{"compound": "(2 0 -1) CsK4Ga4 surface", "space_group": "C2/m, No. 12", "method": "ML-r2SCAN+rVV10", "E_vac − E_F [eV]": 2.04}
{"compound": "Ni4B3/AlGaSb2(110) interface", "method": "ML-r2SCAN meta-GGA", "specific interface energy γ_i [J/m^2]": 0.83}
{"compound": "junction between In0.75Ga0.25As0.1875P0.8125 and InP (substrate: InP(001))", "method": "ML-HSE06 with spin–orbit coupling", "remark": "this method failed a lab check", "barrier height for electrons going from In0.75Ga0.25As0.1875P0.8125 to InP [eV]": 0.04}
{"compound": "junction between In0.375Ga0.625As0.375Sb0.625 and In0.625Al0.25Ga0.125As0.8125P0.1875 (substrate: In0.375Ga0.625As(001))", "method": "ML-HSE06 with spin–orbit coupling", "remark": "this method failed a lab check", "barrier height for electrons going from In0.375Ga0.625As0.375Sb0.625 to In0.625Al0.25Ga0.125As0.8125P0.1875 [eV]": -0.14}
{"compound": "AuGaS2", "space_group": "Cc, No. 9", "system": "Mg replacing Ga", "method": "ML-DD-RSH-CAM", "remark": "further charges may be stable", "(0/-) CTL above the VBM [eV]": 0.12}
{"compound": "Bi4MgS7", "space_group": "P-3m1", "method": "ML-r2SCAN+rVV10", "effective hole mass [m₀]": 0.86}
{"compound": "(0 1 -1) CaCuP2O7 surface", "space_group": "P-1, No. 2", "system": "from the bulk band edges", "method": "ML-r2SCAN meta-GGA", "valence band maximum below the vacuum level [eV]": 6.99}
{"compound": "(1 0 1) AgPbZn2O4 surface", "space_group": "I-42m, No. 121", "method": "ML-RPBE", "carbon adsorption energy calculated with the RPBE functional [eV]": 3.72}